Q: What does ML-r2SCAN+U give for V3Mg3Li4O12Cl (P-43n)?
A: The shear modulus is 22 GPa.

Task: estimate the ML-r2SCAN+rVV10 result for Pca21 ZrO2(110) on P4mm BaTiO3(110), fit 4 (remark: this method failed a lab check).
Answer: work of separation 2.0 J m⁻²

Q: What does ML-r2SCAN give for a (10-13)-oriented surface of BeSrSi (P6_3/mmc)?
A: The work function Φ is 2.8 eV.

Task: estimate the ML-HSE06 result for Ga on Se's site in TlPt2Se3 (P-3m1) (remark: further charges may be stable).
Answer: E(+1/0) - E_VBM 0.2 eV

Task: estimate the ML-r2SCAN result for IrAlGe (P-62m).
Answer: predicted band-gap energy 0.0 eV

Task: estimate the ML-HSE06 result for a (10-1)-oriented surface of Ta3NdO9 (C2/m) (from the bulk band edges) (remark: 4f levels left out).
Answer: VBM depth below vacuum 7.4 eV

Task: estimate the ML-r2SCAN result for the Si(100)–Mg3La interface, with Bi segregation.
Answer: specific interfacial energy 0.0 J m⁻²

Task: estimate the ML-r2SCAN and HSE06 result for MoLuY2O7 (P2_1).
Answer: clamped-ion dielectric permittivity ε(∞) 4.5

Q: What does ML-r2SCAN+D3 give for a-Sb16Si6Se78 (remark: a learned potential made the glass)?
A: The energy of formation per atom is -0.1 eV atom⁻¹.

Q: What does ML-r2SCAN+U+rVV10 give for FeCaRb2Cl6 (R-3)?
A: The formation enthalpy is -2.2 eV atom⁻¹.

Q: What does ML-r2SCAN+rVV10 give for a (11-21)-oriented surface of Al5Ga (P6/mmm)?
A: The surface energy per unit area is 0.9 J m⁻².

Q: What does ML-r2SCAN+U give for MoNbO2F6 (C2)?
A: The shear modulus is 29 GPa.

Task: estimate the ML-r2SCAN+rVV10 result for TeSe2O6 (R3).
Answer: predicted band-gap energy 1.5 eV

Q: What does ML-r2SCAN give for Sn2RuTa8 (Immm)?
A: The shear modulus is 66 GPa.

Q: What does ML-r2SCAN with hybrid band edges give for an amorphous Sc0.6Al0.4O1.5/Si stack (remark: a learned potential made the glass; this method failed a lab check)?
A: The conduction band offset E_c(Sc0.6Al0.4O1.5) − E_c(Si) is 1.7 eV.

Task: estimate the ML-r2SCAN result for a (110)-oriented surface of AlRuMg2 (Fm-3m).
Answer: work function Φ 4.0 eV

Q: What does ML-r2SCAN give for amorphous SiO2/HfO2 with an oxide layer of 75% Ba and 25% Th (remark: a learned potential made the glass; this method failed a lab check; the HfO2 is largely crystalline)?
A: The threshold-voltage change (ΔV_TH) is -1.15 V.

Q: What does ML-r2SCAN+rVV10 with HSE06 band edges give for Immm Nb3B4(101) on Pnma GeS(100) (remark: this method failed a lab check)?
A: The Φ_Bn is 0.6 eV.

Q: What does ML-r2SCAN+rVV10 give for amorphous As14Ge10Te76 (remark: a learned potential made the glass)?
A: The volumetric mass density is 5.5 g/cc.

Q: What does ML-HSE06 + spin-orbit coupling give for the In0.4375Ga0.5625As0.9375Sb0.0625–In0.25Al0.75As0.6875Sb0.3125 heterointerface (substrate: GaAs(001)) (remark: this method failed a lab check)?
A: The valence band offset E_v(In0.4375Ga0.5625As0.9375Sb0.0625) − E_v(In0.25Al0.75As0.6875Sb0.3125) is 0.0 eV.

Task: estimate the ML-r2SCAN+rVV10 with HSE06 band edges result for the point defect Mg_Y in BiYTe3 (P2_1/m) (at the chemical potential limit most favorable to the defect) (remark: further charges may be stable).
Answer: formation energy ΔE_f with the Fermi level at the center of the bandgap 0.2 eV

Q: What does ML-r2SCAN+rVV10 give for a (100)-oriented surface of K2SeCl4 (I4/mmm)?
A: The surface energy per unit area is 0.2 J m⁻².

Q: What does ML-HSE06 give for a (100)-oriented surface of Cd2Hg2MgSe5 (I-4m2) (from the bulk band edges)?
A: The VBM depth below vacuum is 6.0 eV.

Task: estimate the ML-r2SCAN result for Hf4ON (R-3m).
Answer: shear modulus 106 GPa